Estimated by a model fitted to DFT

According to estimated r²SCAN+rVV10, the yttrium(0001)–niobium disilicide (0001) (C40 type) interface (remark: this method has passed no lab check, and failed one on pairs that react) has a W$_{sep}$ of 3.2 J/m². At the estimated r²SCAN+rVV10 level, P-62m Pd2Ge(11-21) on I4/mcm Mo2B(101) shows a W$_{sep}$ of 3.5 J/m². According to estimated r²SCAN+rVV10, Fm-3m PtIn2(111) on Fd-3m Ge(110) (remark: this method failed a lab check: work of separation) has a W$_{sep}$ of 1.5 J/m². According to estimated r²SCAN+rVV10, the rhenium(0001)–lanthanum indate (100) (orthorhombic perovskite type) interface (remark: this method failed a lab check: a work of adhesion's change between two substrates) has a W$_{sep}$ of 2.1 J/m². According to estimated r²SCAN+rVV10, yttrium orthosilicate (10$\bar{1}$)/yttrium fluoride (010) has a W$_{sep}$ of 1 J/m². According to estimated r²SCAN+rVV10, barium calcium tungstate (001)/rhodium(III) sulfide (100) has a W$_{sep}$ of 1.3 J/m². At the estimated r²SCAN+rVV10 level, hafnium tritelluride (001)/barium stannate (100) (remark: this method failed a lab check: work of separation) shows a W$_{sep}$ of 0.5 J/m². According to estimated r²SCAN+rVV10, Pm-3m Cu3Au(100) on F-43m BeSe(100) (remark: this method failed a lab check: work of separation) has a W$_{sep}$ of 1.6 J/m². According to estimated r²SCAN+rVV10, the osmium(0001)–cobalt monosilicide (001) (FeSi type) interface (remark: this method has passed no lab check, and failed one on pairs that react) has a W$_{sep}$ of 4.3 J/m². According to estimated r²SCAN+rVV10, CuZn(110) on IrO2(110) (rutile structure) (remark: this method has passed no lab check, and failed one on pairs that react) has a W$_{sep}$ of 2.5 J/m². According to estimated r²SCAN+rVV10, HoAuSn(110)/hexagonal boron nitride (0001) has a W$_{sep}$ of 0.3 J/m². According to estimated r²SCAN+rVV10, LiPb(11$\bar{2}$0)/titanium(10$\bar{1}$0) has a W$_{sep}$ of 2.2 J/m². At the estimated r²SCAN+rVV10 level, ScPt$_{3}$(110)/potassium telluride (110) (remark: this method failed a lab check: work of separation) shows a W$_{sep}$ of 1.5 J/m². According to estimated r²SCAN+rVV10, Ta$_{4}$AlC$_{3}$(0001)/CoPt(001) has a W$_{sep}$ of 5.7 J/m². According to estimated r²SCAN+rVV10, platinum(111)/PbTi$_{3}$O$_{7}$(001) (remark: this method failed a lab check: work of separation) has a W$_{sep}$ of 1.3 J/m². At the estimated r²SCAN+rVV10 level, YRh$_{2}$(111)/germanium(111) (remark: this method failed a lab check: work of separation) shows a W$_{sep}$ of 2.8 J/m². According to estimated r²SCAN+rVV10, TiGa$_{3}$(112)/TmIn$_{3}$(100) has a W$_{sep}$ of 2 J/m². According to estimated r²SCAN+rVV10, Nb$_{2}$AlC(0001)/VIr$_{3}$(100) has a W$_{sep}$ of 6.5 J/m². At the estimated r²SCAN+rVV10 level, P4/mbm V3B2(100) on P6/mmm NbB2(10-11) shows a W$_{sep}$ of 4.3 J/m². According to estimated r²SCAN+rVV10, palladium silicide (0001)/VNi$_{3}$(101) has a W$_{sep}$ of 4.2 J/m². At the estimated r²SCAN+rVV10 level, scandium trialuminide (100)/lead zirconate (001) (remark: this method failed a lab check: work of separation) shows a W$_{sep}$ of 1.8 J/m². According to estimated r²SCAN+rVV10, R-3c Ni3C(10-14) on Cmcm TlI(010) (remark: this method failed a lab check: work of separation) has a W$_{sep}$ of 1.4 J/m². According to estimated r²SCAN+rVV10, zinc germanium phosphide (100)/Ga$_{2}$AsP(001) [zincblende (100)] has a W$_{sep}$ of 2.7 J/m². At the estimated r²SCAN+rVV10 level, P-3m1 TiSe2(0001) on R-3m Ti8C5(0001) shows a W$_{sep}$ of 2.9 J/m². At the estimated r²SCAN+rVV10 level, P4/mmm MnIr(110) on P63/mmc Dy(0001) shows a W$_{sep}$ of 3.8 J/m². According to estimated r²SCAN+rVV10, TaNi$_{2}$(112)/tantalum diboride (10$\bar{1}$1) has a W$_{sep}$ of 4.2 J/m². At the estimated r²SCAN+rVV10 level, PrHg(111)/aluminum(111) shows a W$_{sep}$ of 1.9 J/m². At the estimated r²SCAN+rVV10 level, tungsten carbide (10$\bar{1}$0)/LaPd$_{3}$(110) shows a W$_{sep}$ of 3.4 J/m². At the estimated r²SCAN+rVV10 level, the molybdenum(110)–calcium titanate (001) (orthorhombic perovskite type) interface (remark: this method failed a lab check: a work of adhesion's change between two substrates) shows a W$_{sep}$ of 2 J/m². At the estimated r²SCAN+rVV10 level, Hf$_{3}$Te$_{2}$(001)/lutetium(0001) shows a W$_{sep}$ of 1.6 J/m². According to estimated r²SCAN+rVV10, F-43m YNiBi(110) on Fm-3m KBr(100) has a W$_{sep}$ of 0.4 J/m². According to estimated r²SCAN+rVV10, the Al$_{3}$Sc(111)–lanthanum oxybromide (001) (matlockite type) interface (remark: this method failed a lab check: a work of adhesion's change between two substrates) has a W$_{sep}$ of 0.3 J/m².